Machine-learning estimates for possibly hypothetical materials (not first-principles results)

crystal	method	remark	tensile modulus [GPa]
amorphous zirconium-silicon-boron (11 at.% Zr, 74 at.% Si and 15 at.% B)	ML-r2SCAN meta-GGA	a learned potential made the glass; the modulus is about 15% above a fully relaxed glass's	107
amorphous Al30.4La12.4O43.5N13.7	ML-r²SCAN+rVV10	a learned potential made the glass	120
amorphous P24.12In3.66Ga1.83Zn0.92O69.47	ML-r²SCAN+rVV10	a learned potential made the glass	55
iron-hafnium-boron glass (66 at.% Fe, 19 at.% Hf and 15 at.% B)	ML-r2SCAN meta-GGA	a learned potential made the glass; the modulus is about 15% above a fully relaxed glass's	143
amorphous Al12.7La11.5Si11.1Mg3.1O61.6	ML-r²SCAN+rVV10	a learned potential made the glass	89
amorphous Al26.6In9.4Mg4.9O59	ML-r²SCAN+rVV10	a learned potential made the glass	136
amorphous gallium-germanium-silicon-antimony (26 at.% Ga, 38 at.% Ge, 10 at.% Si and 26 at.% Sb)	ML-r²SCAN+rVV10	a learned potential made the glass	66
amorphous molybdenum-boron-hydrogen (63 at.% Mo, 11 at.% B and 26 at.% H, mass density 2.152 g cm⁻³)	ML-r²SCAN+rVV10	a learned potential made the glass	205